ML-r2SCAN meta-GGA predicts that β-Ga2O3(010) with a Sr5Ge3 overlayer has an interface energy of -0.65 J/m². ML-r2SCAN meta-GGA gives Sc5Si3 on 3C-SiC(001) an interface energy of 1.85 J/m².